Estimates, from a fitted model

For each compound: ML-estimated elastic constant C12 [GPa]; ML-estimated highest zone-center phonon frequency [THz]; ML-estimated Debye temperature Θ_D [K]; ML-estimated thermal conductivity κ [W/mK]; ML-estimated formation enthalpy [eV/at.]
Mo0.2P0.8O2: 21 38.6 363 3.80 -2.1
CsKCl2: 7.9 4.32 176 1.38 -2.3
Ba6Si2Ag3I7: 16 7.24 143 0.468 -1.3
C0.02Os0.98: 240 7.62 477 87 -0.04
Mo3Ge1.78Te5.22: 28 8.96 194 2.14 -0.28
Sm1.88Sn0.12Ru2S7: 62 12.0 338 2.37 -1.3
MnH2 (P42/mnm): 50 46.8 533 14.8 -0.12
NaAl0.16Mn0.84: 19 9.76 246 6.4 0.09